Surrogate-model predictions

cubic zirconium carbide (100)/cubic silicon(100) junction by surrogate r2SCAN+rVV10 (remark: this method failed a lab check: work of separation) -> work of separation 2.2 J/m²
P-43m Cu3VS4(100) on P4/nmm SrTiN2(001) by surrogate r2SCAN+rVV10 -> work of separation 1.3 J/m²